| formula | symmetry | method | density of states at the Fermi energy [per eV per atom] |
|---|---|---|---|
| N5 Pb6 Zr8 | P-3m1, no. 164 | ML-r2SCAN meta-GGA | 0.365 |
| Au2 In1 Sr1 Zn1 | Imm2, no. 44 | ML-r2SCAN meta-GGA | 0.425 |